Surrogate-model predictions

## CoSi2, Mg_Si with a neighbouring V_Si, fluorite-type
ML-estimated r2SCAN results
rate-limiting migration barrier: 2.06 eV

## α-quartz SiO2, -1 state of O-site As with an adjacent O vacancy
ML-HSE06 results
migration enthalpy: 4.65 eV

## GaAs [F-43m], +2 state of C_As with a neighbouring V_As, zinc-blende
ML-predicted HSE06 results
migration barrier: 2.31 eV

## zinc-blende ZnTe [F-43m], interstitial vanadium diffusion, q=+2
ML-r²SCAN results
migration barrier: 1.25 eV

## 4H-SiC, As_Si–V_Si pair with charge 0
ML-HSE06 results
kinetic barrier to long-range diffusion: 5.11 eV

## zinc-blende AlAs, Ni_Al–V_Al complex in the -2 charge state
ML-predicted HSE06 results
migration enthalpy: 2.09 eV

## GeO2, interstitially diffusing Br in charge state -1, rutile
surrogate r2SCAN results
migration barrier: 0.37 eV

## ZrO2 [P42/nmc], Ta migration by the interstitial mechanism, tetragonal, charge 0
ML-predicted HSE06 results
activation energy for migration: 1.77 eV

## BeO [P63mc], interstitial Ti diffusion, wurtzite, charge +2
ML-predicted HSE06 results
hopping barrier for long-range diffusion: 1.5 eV

## Y2O3, Sr_Y–V_Y complex carrying total charge -4, bixbyite
ML-r2SCAN results
migration energy: 2.67 eV

## Ge, -4 state of vacancy-mediated Sr_Ge (V_Ge partner), diamond-cubic
ML-predicted HSE06 results
migration enthalpy: 2.28 eV

## ZnO [P63mc], Ti migration by the interstitial mechanism, wurtzite, charge +4
surrogate r2SCAN results
energy barrier for diffusion (excluding formation): 1.44 eV

## diamond, interstitial Fe carrying total charge +2
estimated r2SCAN results
energy barrier for diffusion (excluding formation): 2.18 eV

## GaSb [F-43m], P interstitial in the -1 charge state, zinc-blende
ML-r2SCAN results
migration energy: 0.7 eV

## LaAlO3 [R-3c], Ge_int with charge 0, rhombohedral
surrogate HSE06 results
migration enthalpy: 1.05 eV

## Al2O3 [C2/m], P_O–V_O complex carrying total charge +1, θ-phase
surrogate r2SCAN results
migration energy: 2.75 eV

## bulk hexagonal BN, 0 state of the interstitial Se atom
surrogate HSE06 results
hopping barrier for long-range diffusion: 0.14 eV

## Si [Fd-3m], Au interstitial with charge 0, diamond-cubic
ML-HSE06 results
long-range migration barrier: 0.34 eV

## SiGe, ordered as zinc blende (the real alloy is random), Ag_i in the 0 charge state
ML-predicted r2SCAN results
hopping barrier for long-range diffusion: 0.48 eV

## Nb [Im-3m], Nb-site Fe with an adjacent Nb vacancy, bcc
ML-predicted r2SCAN results
migration barrier: 1.18 eV

## CaF2 [Fm-3m], migration of interstitial La, fluorite-type, charge +3
ML-r2SCAN results
migration energy: 3.05 eV

## TiSi2, Mn_Si with a neighbouring V_Si, C54
ML-predicted r2SCAN results
migration enthalpy: 1.3 eV

## polar orthorhombic HfO2, B on interstitial sites carrying total charge -3
surrogate r2SCAN results
migration energy: 1.35 eV

## fcc Ir, Cr on the Ir site paired with a Ir vacancy
surrogate r2SCAN results
rate-limiting migration barrier: 2.34 eV

## In2O3, Ba_In bound to a nearest-neighbour In vacancy, q = -4, bixbyite
estimated r2SCAN results
energy barrier for diffusion (excluding formation): 2.45 eV

## WC-type TaN, Co_N with a neighbouring V_N
ML-r2SCAN results
migration barrier: 4.86 eV

## Y3Al5O12 [Ia-3d], migration of interstitial Ru, garnet, charge 0
ML-r2SCAN results
energy barrier for diffusion (excluding formation): 1 eV

## ZnS, vacancy-assisted Hf on Zn sites (with V_Zn) carrying total charge -2, zinc-blende
ML-predicted HSE06 results
migration enthalpy: 1.8 eV

## Sc2O3, Ge atom at an interstitial site in the -2 charge state, bixbyite
ML-estimated HSE06 results
migration barrier: 1.47 eV

## Si2N2O [Cmc21], mobile interstitial Te in charge state -2, orthorhombic
ML-predicted r2SCAN results
migration energy: 1.03 eV

## AlN, interstitial Ar atoms with charge 0, wurtzite
surrogate r2SCAN results
hopping barrier for long-range diffusion: 0.98 eV

## zinc-blende BAs, interstitial H atoms with charge +1
ML-r2SCAN results
migration barrier: 0.64 eV